Ca5Ga10Fe4Pd6 [I4/mmm] by ML-r2SCAN meta-GGA -> estimated energy band gap 0.0 eV